Estimated by a model fitted to DFT

{"compound": "ordered zincblende In0.5Ga0.5As", "system": "Ni hopping between interstitial positions, +2 charge state", "method": "surrogate r²SCAN", "migration barrier [eV]": 0.54}